# Predictions of a model fitted to DFT for real and hypothetical materials (not calculations)

Formula	Method	Remark	Conduction-band offset ΔE_c (barrier for electrons) [eV]
Ba₀.₅Lu₀.₅O₁.₀₇N₀.₁₂–GaN interface	ML-r²SCAN with hybrid band edges	a learned potential made the glass; this method failed a lab check	0.93
Ga₀.₆Sc₀.₄O₁.₅–4H-SiC interface	ML-r²SCAN with hybrid band edges	a learned potential made the glass; this method failed a lab check	-0.19
P₂O₅–Ga₂AsSb interface	ML-r²SCAN with hybrid band edges	a learned potential made the glass; this method failed a lab check	4.14
PrYO₃–GaN interface	ML-r²SCAN with hybrid band edges	a learned potential made the glass; this method failed a lab check; 4f levels left out	1.44
amorphous Sc0.9Mg0.1O1.45 on In2AsP	ML-r²SCAN with hybrid band edges	a learned potential made the glass; this method failed a lab check	2.98
Zr₀.₉Ge₀.₁O₂–GaN interface	ML-r²SCAN with hybrid band edges	a learned potential made the glass; this method failed a lab check	1.42
amorphous Ga0.8Sn0.2O1.6 on GaP	ML-r²SCAN with hybrid band edges	a learned potential made the glass; this method failed a lab check	-0.93
amorphous Pd0.6Sn0.4O2 on InP	ML-r²SCAN with hybrid band edges	a learned potential made the glass; this method failed a lab check	0.29